Surrogate-model predictions

crystal  theory  work of separation [J/m²]
tetragonal GeO2(100) grown on tetragonal InPS4(100)  ML-predicted r2SCAN+rVV10  0.21